Machine-learning estimates, not calculations

Crystal & Symmetry & System & Functional & Result \\
\hline
3C-SiC & - & Cd_Si bound to a nearest-neighbour Si vacancy in the -1 charge state & ML-r2SCAN & long-range migration barrier 4.28 eV \\
ZrSiO4 & I41/amd & La in interstitial configuration in the +3 charge state, zircon-type & ML-estimated HSE06 & migration energy 1.42 eV \\
HfO2 & - & diffusing Pd interstitials with charge 0, polar orthorhombic & ML-predicted r2SCAN & migration enthalpy 1.22 eV \\
Ge & Fd-3m & P migration by the interstitial mechanism, diamond-cubic, charge +1 & ML-r2SCAN & hopping barrier for long-range diffusion 0.47 eV \\